Machine-learning estimates, not calculations

Crystal; System; Theory; Binding energy, neutral complex from neutral partners [eV]
crystalline InGaZnO4, with Ga and Zn ordered in rows; Mn_In-Si_In pair; ML-HSE06; 0.1